Surrogate-model predictions

Compound; Symmetry; System; Theory; Remark; Result
α-Al2O3; R-3c; Y on Al's site next to interstitial N; ML-HSE; -; E_bind (neutral pair from neutral constituents, energy released on pairing) 0.31 eV
diamond cubic Si; Fd-3m; Ag-C pair (Ag_Si–C_Si); ML-HSE; shallow levels aren't counted; acceptor ionization energy (0/-1) 0.65 eV
β-Si3N4; P63/m; Y-Mn pair (Y_Si–Mn_i); ML-HSE; shallow levels aren't counted; (0/-1) CTL below the CBM 2.02 eV
monoclinic ZrO2; P21/c; Cl-C pair (Cl_O–C_i); ML-estimated HSE; shallow levels aren't counted; (-2/-3) CTL above the VBM 5.18 eV